Within ML-HSE06 hybrid DFT, a-Ti₀.₆₂Sc₀.₂Si₀.₁₈Ox (remark: a learned potential made the glass) is found to have an estimated E_gap (incl. tail states) of 4.14 eV.